Rough figures, taken from calculations and perturbed at random

With approximate HSE, we obtain for a P atom occupying a C lattice site neighboring a Ga atom occupying a Si lattice site in 4H-SiC a complex binding energy (neutral pair from neutral constituents, positive if bound) of 3.48 eV.